Rough figures, taken from calculations and perturbed at random

With approximate r2SCAN, we obtain for interstitial W atoms in charge state +2 in InGaAs2 [P-4m2] (ordered zinc-blende, unpaired electrons: 2) (remark: The search reached its limit of time before it had tried every likely hop, so a lower path is likelier than usual; If the spin changes on the way, to 4 unpaired electrons, the barrier in HSE06 could be as low as 0.90 eV) an activation energy for migration (within the (0 0 1) plane) of 0.89 eV.
Calculations on the nearest-neighbour configuration of an extra O atom between lattice sites and Nb at a site normally held by Zr in monoclinic ZrO2 with approximate HSE06 yield a binding energy (positive if they attract) (Nb_Zr(0) + O_i(-2) → Nb_Zr–O_i(-2)) of 0.06 eV.
Calculations on Na substituting for Sn with a vacancy left by a missing Sn atom as its nearest neighbour in α-SnO with approximate HSE06 yield a binding energy of the -3 complex of -0.17 eV.
Calculations on substitutional Al on the Hf sublattice paired with a N_O substitution in HfZrO4 [Pc] (an ordered alloy) with approximate HSE06 yield a transition level for +3/+1 relative to the VBM of 2.84 eV.
Calculations on one Ga atom in place of a host Si atom adjacent to B at a site normally held by C in 4H-SiC with approximate HSE06 yield an energy gain upon B_C(0) + Ga_Si(0) → B_C–Ga_Si(0) of 1.33 eV.
Calculations on the 1NN complex of F on the O sublattice with the V_Sn defect in rutile SnO2 with approximate HSE06 (remark: F_O–v_Sn can rearrange into a lower defect; v_Sn can rearrange into a lower defect) yield a binding energy (positive if they attract) (F_O(+1) + v_Sn(-3) → F_O–v_Sn(-2)) of 2.5 eV.
Calculations on substitutional C on the N sublattice paired with a P atom occupying a Si site in β-Si3N4 with approximate HSE06 yield a ε(+2/+1) referenced to the valence band edge of 0.63 eV.
Calculations on the V_Ga-V_O complex in InGaZnO4 [P2/m] (an ordered alloy) with approximate HSE06 (remark: the host may rearrange around v_Ga–v_O(+2); a lower state of v_Ga–v_O(+2) may be missing) yield a position of the +2/0 level above the VBM of 1.09 eV.